Surrogate-model predictions

- cubic BAs (111)B/rhombohedral RbHoO$_2$ (0001) interface: estimated r2SCAN+rVV10 work of separation 0.53 J/m²
- rutile RuO$_2$ (100)/tetragonal CsN$_3$ (112) interface: estimated r2SCAN+rVV10 (remark: this method failed a lab check: work of separation) work of separation 0.98 J/m²
- monoclinic SrAl$_4$O$_7$ (001)/hexagonal LiO (10$\bar{1}$2) interface: estimated r2SCAN+rVV10 work of separation 1.15 J/m²
- orthorhombic Cu$_2$SnTe$_3$ (010)/hexagonal Pt$_2$B (0001) interface: estimated r2SCAN+rVV10 work of separation 1.69 J/m²
- hcp Tl (10$\bar{1}$1)/cubic CaO (100) interface: estimated r2SCAN+rVV10 (remark: this method failed a lab check: work of separation) work of separation 0.51 J/m²
- P63/mmc Re(10-10) on P63/mmc MnSb(10-10): estimated r2SCAN+rVV10 work of separation 2.91 J/m²
- bcc Nb (110)/β-PbF$_2$ (111) interface: estimated r2SCAN+rVV10 (remark: this method failed a lab check: work of separation) work of separation 1.6 J/m²
- Pnma MoGe2(001) on Pm-3m MgAu(110): estimated r2SCAN+rVV10 work of separation 2.21 J/m²
- Ibam Ba2ZnAs2(010) on Fm-3m Mg2Sn(110): estimated r2SCAN+rVV10 work of separation 0.71 J/m²
- K (110) in contact with LiCl (001) (rock salt structure): estimated r2SCAN+rVV10 (remark: this method failed a lab check: a work of adhesion's change between two substrates) work of separation 0.33 J/m²
- orthorhombic SrNbO$_3$ (101)/α-W (110) interface: estimated r2SCAN+rVV10 work of separation 2.89 J/m²
- hexagonal Pt$_2$Ge (10$\bar{1}$0)/rhombohedral RbTmS$_2$ (0001) interface: estimated r2SCAN+rVV10 (remark: this method failed a lab check: work of separation) work of separation 0.41 J/m²